Output of a DFT surrogate (not first-principles results):

We ran ML-r²SCAN with HSE06 band edges on Ga_As in KDP-type ammonium dihydrogen arsenate (under the most favorable growth conditions for the defect) (remark: further charges may be stable) and found that its formation energy with Fermi level in mid gap is 2.79 eV.
When Cd_Hg in ordered Mg0.5Hg0.25Cd0.25S (P-42m, No. 111) (under the most favorable growth conditions for the defect) is calculated with ML-r²SCAN+rVV10 with HSE06 band edges (remark: further charges may be stable), the formation energy with Fermi level in mid gap is -0.09 eV.
We ran ML-r²SCAN with HSE06 band edges on interstitial F in BaNaOF (P4/nmm) (in the growth that favours it most) (remark: further charges may be stable) and found that its formation energy with Fermi level in mid gap is 0.18 eV.
We ran ML-r²SCAN with HSE06 band edges on V_Li in CsLi3SiS4 (I4_1/a, No. 88) (under the most favorable growth conditions for the defect) (remark: further charges may be stable) and found that its formation energy with Fermi level in mid gap is -0.14 eV.
We ran an ML model of the study of a defect (r²SCAN+rVV10, against HSE06's band edges) on As_N in BN (boron nitride) (P6_3mc, No. 186) (remark: further charges may be stable) and found that its defect's formation energy in mid-gap, under the growth that favours it is 6.85 eV.
When Na_Hg in hexagonal mercuric oxide is calculated with an ML model of the study of a defect (r²SCAN+rVV10, against HSE06's band edges, with one trapped carrier's self-interaction removed) (remark: further charges may be stable), the defect's formation energy in mid-gap, under the growth that favours it is 1.16 eV.
When interstitial H in Zn2GeSiN4 (I-4) (in the growth that favours it most) is calculated with ML-r²SCAN with HSE06 band edges (remark: further charges may be stable), the formation energy with Fermi level in mid gap is 1.54 eV.
We ran ML-r²SCAN with HSE06 band edges on B on O's site in ZnSiO3 (C2/c) (in the growth that favours it most) (remark: further charges may be stable) and found that its formation energy with Fermi level in mid gap is 4.14 eV.
We ran ML-r²SCAN with HSE06 band edges on P_i in ScGa2P3 (Cc, No. 9) (under the most favorable growth conditions for the defect) (remark: further charges may be stable) and found that its formation energy with Fermi level in mid gap is 2.01 eV.
When P on As's site in IrAs3 (Im-3) (in the growth that favours it most) is calculated with ML-r²SCAN with HSE06 band edges (remark: further charges may be stable), the formation energy with Fermi level in mid gap is 0.01 eV.
We ran ML-r²SCAN with HSE06 band edges on Sc on Na's site in KNa2BO3 (Pmmn) (in the growth that favours it most) (remark: further charges may be stable) and found that its formation energy with Fermi level in mid gap is 0.56 eV.
We ran ML-r²SCAN with HSE06 band edges on Nb on O's site in ZnGa2O4 (Fd-3m) (in the growth that favours it most) (remark: further charges may be stable) and found that its formation energy with Fermi level in mid gap is 3.44 eV.